According to ML-r2SCAN, the point defect V_{Tl}^0 in Hf3TlC2 in P6_3/mmc (Tl-rich chemical potentials) has a formation energy of 2.37 eV. According to ML-GW (G0W0@r2SCAN), strontium peroxide in I4/mmm has a predicted band gap of 5.99 eV.